Estimated by a model fitted to DFT

crystal & symmetry & system & functional & remark & result \\
\hline
GaN & - & Be interstitial defect complexed with a Ta atom occupying a Ga lattice site & surrogate HSE06 & shallow levels aren't counted & (0/+) defect level above the top of the valence band 3.19 eV \\
monoclinic HfO₂ & P2₁/c & Lu atom occupying a Hf lattice site complexed with an I atom occupying an O lattice site & ML-HSE06 & - & binding energy Eb for I(O)••••• + Lu(Hf)• ⇌ (I(O)-Lu(Hf))•••••• (energy released on pairing) 1.79 eV \\
4H-SiC & P63mc & Re on C's site next to interstitial F & ML-predicted HSE06 & shallow levels aren't counted & (0/+) defect level above the top of the valence band 1.97 eV \\
h-BN & - & Re atom occupying a B lattice site complexed with a Be atom occupying a B lattice site & ML-estimated HSE06 & shallow levels aren't counted & (−/0) defect level above the top of the valence band 4.08 eV \\
corundum (Al₂O₃) & - & Na interstitial defect complexed with a Sn atom occupying an Al lattice site & ML-HSE06 & - & binding energy Eb for Sn(Al)′ + Naᵢ′ ⇌ (Sn(Al)-Naᵢ)′′ (energy released on pairing) 1.19 eV \\